| formula | theory | remark | predicted Tauc gap [eV] |
|---|---|---|---|
| In₀.₄Al₀.₃₈Ge₀.₂₂O₁.₆₁ glass | ML-r2SCAN with HSE06's shift | a learned potential made the glass; this method failed a lab check | 3.2 |
| Hf₀.₆₆Ta₀.₁₅Bi₀.₁₁Al₀.₀₈O₁.₉₈ glass | ML-r2SCAN with HSE06's shift | a learned potential made the glass; this method failed a lab check | 4.6 |